Machine-learning estimates, not calculations

surrogate r2SCAN run on SiC (F-43m), In interstitial, q = 0, 3C finished: migration energy = 2.02 eV
ML-estimated r2SCAN run on SnO2 (P42/mnm), migration of interstitial C, rutile, charge 0 finished: long-range migration barrier = 1.68 eV